Estimates, from a fitted model

For each compound: ML-estimated band gap [eV]; ML-estimated average volume per atom [Å³ per atom]; ML-estimated heat of formation [eV/atom]; ML-estimated Debye temperature θ_D [K]
Zr0.88Ti0.12S3 1.78, 20.4, -1.5, 302
NbLaRu2O8 0.86, 12.21, -2.2, 415
Ni0.603Cu0.067Se2 0.59, 20.0, -0.23, 255
Al0.95Ga0.05F3 11.12, 10.90, -3.9, 613
Pb0.96Sn0.04Te 0.26, 33.1, -0.36, 171
BaLiBiSe3 1.08, 27.9, -1.3, 196
BeCd3S4 (No. 121) 2.94, 21.7, -0.9, 270
Cu0.635In0.589Sb0.031Ge0.375S2 1.99, 21.3, -0.57, 267